Surrogate-model predictions

{"formula": "m-hafnium(IV) oxide", "case": "Al(Hf)-P(Hf) associate", "xc": "ML-predicted HSE06 hybrid DFT", "Eb for (Al(Hf)–P(Hf))⁴⁻ from Al(Hf)⁻ + P(Hf)³⁻ (positive if bound) [eV]": -0.09}
{"formula": "3C-SiC", "sg": "F-43m", "case": "Au on C's site next to Cl on C's site", "xc": "ML-estimated HSE06 hybrid DFT", "remark": "shallow levels aren't counted", "(+/0) level's depth below the conduction band minimum [eV]": 0.96}